Estimates, from a fitted model

compound | ML-estimated static relative permittivity
Rb6Mn2ZnF16: 6.1
Na7CoSb3S3O6: 9
BaGaBO4 (Pccn, no. 56): 9
SrCO2.6S0.4: 9
K5WO4N: 9
Na3RhI6: 7.2
BaTi2PbO6: 330
Ca2MgMoO6: 20
HSrVO4: 10
Zr0.84In0.16N1.15: 37
NaCoP3O6F6: 5.0
LuScO3 (lutetium scandate): 24
Al0.04Ga0.96N: 10
MgZr2O5: 14
Eu2Gd4PCl3O9: 12
CoSc2S4: 14
TbTiNbO6: 28
LaTiPO6: 19
Cs2H12MgO14W2: 6.5
SrSi2PbO6: 13
B0.8I0.2N: 5.1
Cs2MnO3: 10
Pr2MnNi0.5Co0.5O6: 19
Ba1.92Nd0.04Ce0.04MgGe1.92Zr0.08O7: 9